Machine-learning estimates, not calculations

{"formula": "m-HfO2", "case": "B_Hf substitution paired with B substituting for Hf", "xc": "surrogate HSE06", "remark": "shallow levels aren't counted", "+2/+1 level, VBM-referenced [eV]": 0.84}
{"formula": "zinc-blende SiC", "case": "Ga replacing a C atom paired with an extra, interstitial N atom", "xc": "estimated HSE06", "remark": "shallow levels aren't counted", "location of ε(+2/+1) above the valence band edge [eV]": 0.56}